F20 Pb7 Sb2 [No. 2] was studied in ML-r2SCAN+rVV10, where its first-order pressure coefficient of the electronic gap equals -29 meV/GPa.